Machine-learning estimates, not calculations

ML-estimated r2SCAN+rVV10 gives the cubic LiGa(110)/cubic Fe3O4(100) interface an ideal work of separation (W_sep) of 1.56 J/m².
ML-estimated r2SCAN+rVV10 gives Pd(111) on TiAl-ended Ti3AlC(001) (remark: this method has passed no lab check, and failed one on pairs that react) a separation work of 4.46 J/m².
ML-estimated r2SCAN+rVV10 predicts that Fm-3m Rb2Se(110) on Pnma Sb2Se3(100) has an ideal work of separation (W_sep) of 0.44 J/m².
ML-estimated r2SCAN+rVV10 predicts that the 4H SiC(10-10)/rhombohedral KPrTe2(10-14) interface has an ideal work of separation (W_sep) of 1.14 J/m².
ML-estimated r2SCAN+rVV10 predicts that the cubic Co(100)/cubic YIr2(100) interface has an ideal work of separation (W_sep) of 3.5 J/m².
ML-estimated r2SCAN+rVV10 gives the trigonal Ti2O(10-10)/orthorhombic W2C(010) interface an ideal work of separation (W_sep) of 5.52 J/m².
ML-estimated r2SCAN+rVV10 gives the orthorhombic PtSi(100)/orthorhombic CaSO4(100) interface (remark: this method failed a lab check: work of separation) an ideal work of separation (W_sep) of 0.73 J/m².
ML-estimated r2SCAN+rVV10 gives P-3m1 NiTe2(0001) on R-3 BaSnF6(11-20) (remark: this method failed a lab check: work of separation) an ideal work of separation (W_sep) of 0.25 J/m².
ML-estimated r2SCAN+rVV10 gives the tetragonal V3B2(110)/tetragonal Ta2Si(101) interface an ideal work of separation (W_sep) of 5.3 J/m².
ML-estimated r2SCAN+rVV10 gives the cubic HoMg(110)/tetragonal CaGeN2(001) interface (remark: this method failed a lab check: work of separation) an ideal work of separation (W_sep) of 2.6 J/m².
ML-estimated r2SCAN+rVV10 predicts that P63/mmc Be(0001) on R-3m SrCN2(01-12) (remark: this method failed a lab check: work of separation) has an ideal work of separation (W_sep) of 0.82 J/m².
ML-estimated r2SCAN+rVV10 gives Fm-3m Rh(110) on Cmcm YGe3(001) an ideal work of separation (W_sep) of 3.89 J/m².
ML-estimated r2SCAN+rVV10 predicts that the monoclinic As2Se3(010)/tetragonal FeGa3(001) interface has an ideal work of separation (W_sep) of 0.98 J/m².
ML-estimated r2SCAN+rVV10 gives the orthorhombic Fe3Al2Si4(001)/orthorhombic ZrTe5(010) interface an ideal work of separation (W_sep) of 1.25 J/m².
ML-estimated r2SCAN+rVV10 gives the orthorhombic Ti3B4(001)/trigonal BaZnO2(10-10) interface (remark: this method failed a lab check: work of separation) an ideal work of separation (W_sep) of 2.73 J/m².
ML-estimated r2SCAN+rVV10 gives P-6m2 ZrTe(11-20) on Cmcm BaZnOS(110) (remark: this method failed a lab check: work of separation) an ideal work of separation (W_sep) of 2.09 J/m².
ML-estimated r2SCAN+rVV10 predicts that the hexagonal WN(0001)/monoclinic HfO2(10-1) interface (remark: this method failed a lab check: work of separation) has an ideal work of separation (W_sep) of 2.29 J/m².
ML-estimated r2SCAN+rVV10 gives Im-3m Fe(110) on Immm Rb2PtS2(001) (remark: this method failed a lab check: work of separation) an ideal work of separation (W_sep) of 0.51 J/m².
ML-estimated r2SCAN+rVV10 gives the hexagonal Ru7B3(10-10)/rhombohedral Ni3C(01-12) interface an ideal work of separation (W_sep) of 4.87 J/m².
ML-estimated r2SCAN+rVV10 predicts that the cubic TiN(100)/rhombohedral Bi2GeTe4(0001) interface (remark: this method failed a lab check: work of separation) has an ideal work of separation (W_sep) of 0.6 J/m².
ML-estimated r2SCAN+rVV10 gives Fm-3m ZrN(100) on Cmcm VB(010) an ideal work of separation (W_sep) of 2.89 J/m².
ML-estimated r2SCAN+rVV10 gives the trigonal ZrTe2(0001)/monoclinic Zn3Mo2O9(001) interface (remark: this method failed a lab check: work of separation) an ideal work of separation (W_sep) of 0.24 J/m².
ML-estimated r2SCAN+rVV10 predicts that the cubic LaPt2(111)/tetragonal In(001) interface has an ideal work of separation (W_sep) of 2.21 J/m².
ML-estimated r2SCAN+rVV10 gives the tetragonal Ta2Se(001)/cubic Mo(100) interface an ideal work of separation (W_sep) of 1.95 J/m².
ML-estimated r2SCAN+rVV10 gives the hexagonal Ti(0001)/tetragonal MnPd(001) interface an ideal work of separation (W_sep) of 4.4 J/m².
ML-estimated r2SCAN+rVV10 predicts that AgMg(110) on PtCoO2(01−12) (delafossite structure) (remark: this method has passed no lab check, and failed one on pairs that react) has a separation work of 2.2 J/m².
ML-estimated r2SCAN+rVV10 predicts that the cubic V3Sb(110)/cubic RhSi(110) interface has an ideal work of separation (W_sep) of 5.21 J/m².
ML-estimated r2SCAN+rVV10 predicts that P-6m2 TaN(10-10) on Cmce CoGe2(110) has an ideal work of separation (W_sep) of 1.95 J/m².
ML-estimated r2SCAN+rVV10 predicts that Pm-3m NdHg(110) on F-43m CuI(110) (remark: this method failed a lab check: work of separation) has an ideal work of separation (W_sep) of 1.11 J/m².
ML-estimated r2SCAN+rVV10 predicts that Fm-3m TiC(100) on Pmn21 Cu2HgSiS4(010) (remark: this method failed a lab check: work of separation) has an ideal work of separation (W_sep) of 0.94 J/m².
ML-estimated r2SCAN+rVV10 predicts that the hexagonal Os(10-10)/cubic ZnSe(100) interface (remark: this method failed a lab check: work of separation) has an ideal work of separation (W_sep) of 2.11 J/m².
ML-estimated r2SCAN+rVV10 predicts that the hexagonal MoTe2(0001)/tetragonal PtS(100) interface has an ideal work of separation (W_sep) of 0.9 J/m².